crystal & symmetry & method & negative of the ratio of the real to the imaginary part of the permittivity at 633 nm \\
\hline
triclinic MgBi₃Au₁₂ & P1 & ML-r²SCAN & 0.57 \\
orthorhombic Pd₃Mg₂Sn₂ & Pmma & ML-r²SCAN & 0.53 \\
trigonal InGaHgC₄ & P3̄m1 & ML-r²SCAN & 0.33 \\
Ni2V3Ge & P63/mmc & ML-r²SCAN & 0.03 \\
TiSc5Re4 & R-3m & ML-r²SCAN & 0.10 \\
orthorhombic Ca₉Mg₃Sc₁₆Cu₄ & Pmma & ML-r²SCAN & 0.48 \\
hexagonal Pd₆Ag₂Si & P6̄2m & ML-r²SCAN & 0.41 \\
monoclinic MnPt₂Zn₆ & C2/m & ML-r²SCAN & 0.30 \\
monoclinic La₂Cu₂Al₃ & C2/m & ML-r²SCAN & 0.18 \\
CaGa2Hf4 & Cmmm & ML-r²SCAN & 0.06 \\
cubic CuPtGe & F4̄3m & ML-r²SCAN & 2.66 \\
monoclinic AuPb₄SeS₂ & P2/m & ML-r²SCAN & 0.00 \\